# Output of a DFT surrogate for known or invented materials

With ML-r2SCAN, we obtain for the (001) surface of Pb6BiF12 (space group P-1) (from the bulk band edges) an ionisation energy of 5.32 eV. Calculations on C15H14BrNO2 (space group #2) with ML-G0W0 with spin-orbit coupling yield a predicted E_g of 4.81 eV. With ML-GW (G0W0@r2SCAN), we obtain for H10C3BrNO3 (space group P-1) a predicted E_g of 8.21 eV. Calculations on a H vacancy (VH) in C11H17NO3 (space group #1) with ML-HSE06 (remark: further charges may be stable) yield a (1+/0) level relative to the valence band maximum of 1.05 eV. With ML-r2SCAN with HSE06 band edges, we obtain for the HfNi2Ga/GaN (0001) metal-semiconductor junction (remark: this method failed a lab check) a φ_Bn of 0.59 eV. With ML-r2SCAN+rVV10 with HSE06 band edges, we obtain for Al (001)/orthorhombic perovskite-type LaScO3 (010) a φ_Bn of 2.15 eV. Calculations on monolayer PbI2 on Cu3Au(111) with ML-r2SCAN+rVV10 yield a rigid work of separation of 0.39 J/m^2. With ML-r2SCAN+rVV10, we obtain for Im-3m Li(111) on Pm-3m ScRh3(110) (remark: this method failed a lab check) a W_sep of 3.03 J/m^2. With ML-r2SCAN, we obtain for a (1 0 -1)-oriented surface of EuTa2S6 (space group #15) a work function φ of 5.00 eV. With ML-r2SCAN, we obtain for a (3 1 0)-oriented surface of DyAlWO6 (space group #33) (remark: 4f levels left out) an ionisation energy of 6.82 eV. Calculations on CoCu2Al3 (space group #123) with ML-r2SCAN yield a modulus of elasticity in shear of 83 GPa. Calculations on Pt3Y2Zn5 (space group P2/m) with ML-r2SCAN+rVV10 yield a predicted E_g of 0.00 eV.